Note: every value here is a machine-learned estimate of the named method's result; none was calculated or measured. Some random noise has been added.

The ML-estimated r2SCAN+rVV10 number for the relaxed adhesion energy (work per area to split the interface, minimized over which surface keeps the impurity) of Ag(111) deposited over 1/3 ML of Cl on rhombohedral perovskite-type LaAlO3(10-14) (remark: this method failed a lab check: a work of adhesion's change between two substrates) is about 0.73 J/m2.
The ML-estimated r2SCAN+rVV10 number for the work of separation of an interface holding S at a dose of 1.3e15 cm^-2 between Al(111) and calcium hexaboride-type YB6(111) (remark: this method has passed no lab check, and failed one on pairs that react) is 1.3 J/m2.
Q: What is the ML-estimated r2SCAN+rVV10 relaxed work of adhesion for rutile-type TiO2(110) coated with Al(001), with 1.1e15 atoms/cm² of H at the boundary (remark: this method failed a lab check: a work of adhesion's change between two substrates)? A: 1.44 J/m².
Estimated interfacial work of separation for the Cu(001)/rock salt-type TaN(001) interface after the addition of C at a coverage of 3/4 ML (remark: not checked against measurements) (ML-estimated r2SCAN): 1.5 J/m2.
With ML-estimated r2SCAN, the relaxed work of separation (impurity left on the energetically preferred surface) for Ni(001) in contact with HfO2(-111) (baddeleyite structure) across an interface containing 5.7 atoms of N per square nanometre (remark: not checked against measurements) is 0.5 J/m2.
Note that the ML-estimated r2SCAN film-substrate work of separation (including relaxation, with the impurity remaining on the surface where it is more stable) for NiAl(110) bonded to B-ended YB2(0001) (aluminium diboride structure) with 13.8 O atoms per square nanometre in between (remark: not checked against measurements) is about 0.56 J/m2.
For the work of separation after relaxation of an interface holding B impurities at 4.0e14 cm⁻² between Re(0001) and β-silicon nitride-type Si3N4(0001) (remark: this method failed its lab check), ML-estimated r2SCAN+rVV10 yields about 3.9 J/m2.
Entry for the Os(0001)-on-Co2Si-type Ni2Si(210) interface carrying H at an areal density of 10.5 nm^-2 (remark: not checked against measurements): ML-estimated r2SCAN relaxed work of separation (impurity left on the energetically preferred surface) = 2.2 J/m2.
We report the ML-estimated r2SCAN relaxed interfacial work of separation for Au(001) in contact with NaCl(110) (rock salt structure) across an interface containing 9.1e14 atoms/cm² of F (remark: not checked against measurements) as about 0.6 J/m².
In this work, the separation energy per unit area (after relaxation, impurity kept on the side that minimizes the energy) for Mo-ended CuAl2-type Mo2B(001) coated with W(110), with 6.5 atoms of S per square nanometre at the boundary (remark: this method has passed no lab check, and failed one on pairs that react) at the ML-estimated r2SCAN+rVV10 level is 2.0 J/m².
Result for Sr(001) on YSi(010) (CrB structure) with 1.3e15 atoms/cm² of B trapped beneath the film (remark: not checked against measurements), ML-estimated r2SCAN level, relaxed work of separation (cost per unit area of detaching the film, with the impurity on the more favourable face): 1.49 J/m2.
Estimated relaxed adhesion energy (work per area to split the interface, minimized over which surface keeps the impurity) for the In(101)/rock salt-type VC(001) junction incorporating 0.39 ML of N (remark: not checked against measurements) (ML-estimated r2SCAN): about 0.56 J/m2.
Modelling Ni(001) deposited over C at 0.55 monolayer coverage on delafossite-type PdCoO2(01-12) (remark: not checked against measurements) with ML-estimated r2SCAN, one finds that the interfacial work of separation is 1.4 J/m².
